A fitted model's guesses (not first-principles results)

crystal	space group	theory	remark	result
Bi2 C1 Zr2 (01-18) surface	R-3m, No. 166	ML-RPBE	-	CO adsorption energy (RPBE) -0.8 eV
Ba0.5Sr0.5TiO3/Ba0.5Pb0.5HfO3 interface on Ba0.5Sr0.5HfO3(001)	-	an ML model of a dielectric-dependent hybrid + spin-orbit coupling	this method failed a lab check	ΔEc (Ba0.5Pb0.5HfO3 relative to Ba0.5Sr0.5TiO3) 1.4 eV